Surrogate-model predictions for real and hypothetical materials (not first-principles results):

SrPtBi3 (Pmn21), (211) surface; ML-r2SCAN+rVV10; work function: 3.78 eV